Machine-learning estimates, not calculations

Calculations on B on Si's site next to Zn on C's site in 4H-SiC (P63mc) with surrogate HSE06 (remark: shallow levels aren't counted) yield a transition level below conduction band (0/-1) of 1.79 eV.

Calculations on Al on Si's site next to Ca on Si's site in α-quartz SiO2 with ML-estimated HSE06 yield a neutral complex dissociation energy of 1.92 eV.

Calculations on a single S atom replacing O directly beside the Be interstitial in monoclinic HfO2 (P21/c) with ML-HSE06 (remark: shallow levels aren't counted) yield a transition level above valence band (+2/0) of 4.26 eV.

Calculations on C on O's site next to interstitial Cr in sapphire (Al2O3) with estimated HSE06 (remark: shallow levels aren't counted) yield a (0/-1) level measured from the valence band maximum of 5.74 eV.

Calculations on a Na atom at an interstitial site beside a Cu interstitial in diamond cubic Si (Fd-3m) with surrogate HSE06 yield a binding energy of the pair in charge state 0 of 0.37 eV.

With ML-HSE06, we obtain for a vacancy of Ga next to a vacancy of In in crystalline InGaZnO4, with Ga and Zn ordered in rows a binding energy (positive if they attract) (v_Ga(0) + v_In(-3) → v_Ga–v_In(-3)) of 0.59 eV.

With estimated HSE06, we obtain for substitutional As on the O sublattice diffusing with a O vacancy with charge +1 in MgO (rock-salt) a hopping barrier for long-range diffusion of 3.33 eV.

Calculations on the F_i-O_i pair in wurtzite ZnO with ML-predicted HSE06 yield a binding energy for E_F pinned at the conduction band's bottom of 0.35 eV.

Calculations on N substituting for O next to Y on the Zr site in HfZrO4 (Pc) (an ordered alloy) with estimated HSE06 yield a neutral binding energy of 1.52 eV.

Calculations on the Lu_Al-Ni_Al complex in B3 AlAs with estimated HSE06 yield a pair binding energy for a Fermi level at the conduction band's bottom of 0.05 eV.

With ML-estimated HSE06, we obtain for Mo substituting for Ga beside a Be atom occupying a Ga site in β-Ga2O3 (C2/m) a binding energy (attraction positive) for Be_Ga(-1) + Mo_Ga(0) → Be_Ga–Mo_Ga(-1) of 0.09 eV.

Calculations on the Be_Al-Ta_Al pair in wurtzite AlN with estimated HSE06 yield a E_B (neutral) of 4.11 eV.

With ML-r2SCAN, we obtain for mobile interstitial Ti carrying total charge 0 in zinc-blende ZnS an activation energy for migration of 1.08 eV.

With estimated HSE06, we obtain for Lu on Si's site next to Zr on Si's site in β-Si3N4 a fixed-charge binding energy (q = +1) of 0.38 eV.

With ML-HSE06, we obtain for the Be_W-Nb_W complex in bulk 2H-WS2 (remark: shallow levels aren't counted) a thermodynamic charge transition level (-2/-3) from the valence band of 1.29 eV.

With estimated r2SCAN, we obtain for Cl hopping via vacancies in ZrSiO4 (I41/amd) (zircon-type, on O's site, paired with a vacancy of O, charge +1) a migration barrier of 4.2 eV.